Estimated by a model fitted to DFT

1. CaF₂(111) (Fm3̄m) grown on InSe(0001) (P6̄m2): estimated r2SCAN+rVV10 work of separation 0.3 J/m²
2. Ba₂ZnSb₂(011) (Ibam) grown on BaPdS₂(110) (Cmcm): estimated r2SCAN+rVV10 work of separation 0.7 J/m²
3. P4/mmm FePt(100) on Im-3m Fe(110): estimated r2SCAN+rVV10 work of separation 4.4 J/m²
4. LaZn(110) (Pm3̄m) grown on Nb₃Ge(110) (Pm3̄n): estimated r2SCAN+rVV10 work of separation 3.1 J/m²